| Compound | Space group | System | Functional | Remark | Result |
|---|---|---|---|---|---|
| Na0.5Ag0.5TaO3/KTaO3 on Sr0.5Pb0.5ZrO3(001) | - | - | an ML model of a dielectric-dependent hybrid + SOC | this method failed a lab check | conduction band offset (KTaO3 relative to Na0.5Ag0.5TaO3) -0.21 eV |
| ZnGa2S4 (zinc thiogallate) | #82 | N at the S position (N_S), in the growth that favours it most | ML-r2SCAN with HSE06 band edges | further charges may be stable | formation energy ΔEf with the Fermi level at the center of the bandgap 2.12 eV |